Estimated by a model fitted to DFT

[surrogate r2SCAN+rVV10] film of tetragonal Zr2Si (211) on orthorhombic SrSn (010): work of separation = 1.3 J/m²
[surrogate r2SCAN+rVV10] In(101) on HfSi2(111) (C49 structure) (remark: this method has passed no lab check, and failed one on pairs that react): work of separation = 1.39 J/m²